Estimates, from a fitted model

compound | ML-estimated lattice constant c [Angstrom]
LuNaO8S3 (P3m1) | 8.8
GaPSr5 (P4/mmm) | 13.0
NaO6W (R3) | 12.1
BKSe2 (R-3m) | 10.1
NdSiTb (I4/mmm) | 14.5
LaGa0.05Al0.95Ge (I41md) | 16.9
EuHfN2 (P4/nmm) | 10.3
Cu0.09Ag0.09HfSe2 (P-3m1) | 11.6